Estimates only: a machine-learned model predicted what each named method would give, and no value below is a calculation or measurement. Some random noise has been added.

If you need the binding energy (energy released when two neutral defects form a neutral pair) for one Li atom in an interstitial position trapped at a single Si vacancy in 4H-SiC, ML-estimated HSE06 gives about 5.43 eV.
What does ML-estimated HSE06 give for the binding energy (energy released when two neutral defects form a neutral pair) of the 1NN complex of Mo on a host lattice site with the Fe_i defect in Ge (Fd-3m)? about 2.0 eV.
For an interface between Pt2Sn3 and Si(001) containing a single Al interstitial (remark: an idealized interface), we find the ML-estimated r2SCAN interface segregation energy (lowest-energy interface site minus semiconductor bulk site) to be about -2.65 eV.
The ML-estimated HSE06 value of the binding energy (neutral pair relative to its separate neutral parts, positive if bound) for substitutional Zr and P on a host lattice site in adjacent positions in the Si (Fd-3m) lattice is about 1.1 eV.
The ML-estimated HSE06 prediction for the pairwise binding energy of the Cr-on-Ge substitution with substitutional Zn on the Ge site as its nearest neighbour in SiGe (F-43m) (remark: all defects neutral) is 0.5 eV.
With exchange and correlation described by ML-estimated r2SCAN+rVV10, the impurity-modified work of separation for the Rh(001)/rutile-type TiO2(110) stack with Zr at 2.6 atoms per nm² between the layers (remark: this method failed a lab check: a work of adhesion's change between two substrates) is 1.93 J/m2.
The ML-estimated HSE06 value of the pair dissociation energy (energy needed to split the neutral pair into isolated neutral defects) for an interstitial Nb atom directly beside As occupying one N site in BN (F-43m) is about 0.7 eV.
Result for Ni at an interstitial site at the SiGe(110) face beneath a layer of Zr2Si (relaxed from COD 2310931) (remark: an idealized interface), ML-estimated r2SCAN level, segregation energy (minimum dopant energy over interface sites minus its energy within the semiconductor): -1.6 eV.
Property: interfacial segregation energy (energy at the preferred interface site, taking the semiconductor interior as zero); system: the HfMo2/Si(110) interface with In occupying one Si site (remark: an idealized interface); ML-estimated r2SCAN value: -2.0 eV.
